Machine-learning estimates, not calculations

tetragonal Zr₂Si(101) on top of B2 HoMg(100) by ML-predicted r2SCAN+rVV10 → W_sep 2.52 J/m^2
tetragonal Zr₃Ge(100) on top of hexagonal MnAs(101̄0) by ML-predicted r2SCAN+rVV10 → W_sep 2.9 J/m^2
cubic Laves phase ScNi₂(111) on top of hexagonal MoS₂(0001) by ML-predicted r2SCAN+rVV10 (remark: this method failed a lab check: work of separation) → W_sep 1.64 J/m^2
P21/m ZrTe3(001) on Pnma CaSnO3(001) by ML-predicted r2SCAN+rVV10 (remark: this method failed a lab check: work of separation) → W_sep 0.4 J/m^2
perovskite GdGaO₃(001) on top of cubic AlP(110) by ML-predicted r2SCAN+rVV10 → W_sep 2.07 J/m^2
orthorhombic ZrSi(010) on top of TaN(101̄0) (P6̄2m) by ML-predicted r2SCAN+rVV10 → W_sep 3.27 J/m^2
NiAl(110) on LaScO3(001) (orthorhombic perovskite structure) by ML-predicted r2SCAN+rVV10 (remark: this method failed a lab check: a work of adhesion's change between two substrates) → W_sep 1.49 J/m^2
cubic PtAl(110) on top of rhombohedral Bi(011̄2) by ML-predicted r2SCAN+rVV10 → W_sep 1.8 J/m^2
cubic Laves phase PrPt₂(110) on top of tetragonal FeNi(001) by ML-predicted r2SCAN+rVV10 → W_sep 3.33 J/m^2
Cmc21 ZrGeTe4(010) on Pnma Sr2Sn(001) by ML-predicted r2SCAN+rVV10 → W_sep 0.96 J/m^2
α-Ga(111) on top of P-AuBr(001) by ML-predicted r2SCAN+rVV10 (remark: this method failed a lab check: work of separation) → W_sep 0.39 J/m^2
hexagonal V₂AlC(0001) on top of rhombohedral KLaS₂(101̄1) by ML-predicted r2SCAN+rVV10 (remark: this method failed a lab check: work of separation) → W_sep 1.71 J/m^2